Estimated by a model fitted to DFT

According to ML-predicted HSE06, one Ga atom in place of a host Hf atom and Li at a site normally held by Hf side by side in Hf0.5Zr0.5O2 in hafnia's polar orthorhombic form, with Hf and Zr in alternate (001) planes has a charge-conserving binding energy for Ga_Hf(-1) + Li_Hf(0) → Ga_Hf–Li_Hf(-1) of 0.89 eV.
At the ML-estimated HSE06 level, the first-neighbour pair formed by the Li_i defect and Nb occupying one Ga site in beta-Ga2O3 (C2/m) shows a binding energy of the pair in charge state +1 of 0.1 eV.
According to surrogate HSE06, the nearest-neighbour configuration of Ni occupying one Si site and an interstitial C atom in 4H-SiC has a binding energy (positive if they attract) (Ni_Si(-1) + C_i(+1) → Ni_Si–C_i(0)) of 2.61 eV.
According to surrogate HSE06, As_In bound to a nearest-neighbour In vacancy in the -1 charge state in In2O3 (Ia-3) (bixbyite) has a migration enthalpy of 2.44 eV.
According to estimated HSE06, Zn on Al's site next to interstitial Fe in alpha-Al2O3 has a binding energy (attraction positive) for Zn_Al(-1) + Fe_i(+3) → Zn_Al–Fe_i(+2) of 1.82 eV.
According to estimated HSE06, W substituting for Zr next to Y in place of one Zr atom in monoclinic ZrO2 has a binding energy (positive if they attract) (W_Zr(-1) + Y_Zr(-1) → W_Zr–Y_Zr(-2)) of -0.12 eV.
At the ML-HSE06 level, the Be_Hf-Y_Hf pair in HfSiO4 (I41/amd) (remark: shallow levels aren't counted) shows a thermodynamic 0/-1 level above the valence band of 0.91 eV.
At the ML-HSE06 level, the nearest-neighbour pair of one F atom in an interstitial position and an interstitial K atom in wurtzite GaN shows a binding energy (positive if they attract) (F_i(+1) + K_i(+1) → F_i–K_i(+2)) of -0.03 eV.
According to ML-estimated HSE06, the Ga-on-As substitution adjacent to the Fe_i defect in zinc-blende GaAs has a binding energy, neutral complex from neutral partners of 1.33 eV.
At the ML-HSE06 level, As-site F with an adjacent As vacancy in the +3 charge state in AlAs (F-43m) (zinc-blende) shows a migration energy of 2.36 eV.
At the surrogate HSE06 level, Ca on Zn's site next to Li on Zn's site in crystalline InGaZnO4, with Ga and Zn ordered in rows shows a fixed-charge binding energy (q = +1) of 0.31 eV.
According to estimated HSE06, vanadium in an interstitial position complexed with a phosphorus atom occupying a molybdenum lattice site in 2H-MoS2 (remark: shallow levels aren't counted) has a (0/+) defect level above the top of the valence band of 1.23 eV.
According to surrogate HSE06, Ba on Hf's site next to Mn on Hf's site in monoclinic HfO2 (P21/c) (remark: shallow levels aren't counted) has a transition level above valence band (0/-1) of 1.6 eV.
According to ML-estimated HSE06, the nearest-neighbour configuration of I on the O sublattice and the Zn_Sn substitutional defect in rutile SnO2 has a binding energy of the pair in charge state +4 of 2.74 eV.
At the ML-estimated HSE06 level, a Ga atom occupying a Si site paired with substitutional Sn on the Si sublattice in alpha-quartz SiO2 (P3221) shows a reaction energy gain for Ga_Si(-1) + Sn_Si(0) → Ga_Si–Sn_Si(-1) of -0.05 eV.
According to ML-HSE06, a Fe atom occupying an In site paired with Fe on the In site in zinc-blende InP (F-43m) (remark: shallow levels aren't counted) has a ε(+1/0) − E_V of 0.05 eV.
At the estimated HSE06 level, a nearest-neighbor pair of zinc on the gallium site and an arsenic atom occupying a phosphorus site in zinc-blende GaP (remark: shallow levels aren't counted) shows a transition level above valence band (0/-1) of 0.12 eV.
At the estimated r2SCAN level, Sn on interstitial sites in the 0 charge state in ZnTe (zinc-blende) shows a migration barrier of 0.66 eV.
At the estimated r2SCAN level, Zr migration by the interstitial mechanism in La2O3 (P-3m1) (hexagonal, charge +4) shows a rate-limiting migration barrier of 1.79 eV.
According to ML-HSE06, a nickel interstitial beside arsenic in place of one boron atom in h-BN (P63/mmc) has a binding energy (positive if they attract) (As_B(0) + Ni_i(-1) → As_B–Ni_i(-1)) of 1.93 eV.
According to estimated HSE06, the interstitial Ga atom with charge +3 in ZnSe (zinc-blende) has a migration enthalpy of 1.27 eV.
At the estimated HSE06 level, a complex of an interstitial C atom and the Cu interstitial at nearest-neighbour separation in c-Si (remark: shallow levels aren't counted) shows a transition level below conduction band (+1/0) of 0.69 eV.
At the estimated HSE06 level, Bi migration by the vacancy mechanism in C (Fd-3m) (diamond-cubic, on C's site, paired with a vacancy of C, charge 0) shows an energy barrier for diffusion (excluding formation) of 10.77 eV.
According to estimated HSE06, the K_Zn-Si_S complex in zinc-blende ZnS (remark: shallow levels aren't counted) has a +3/+1 charge-state transition energy above the VBM of 0.53 eV.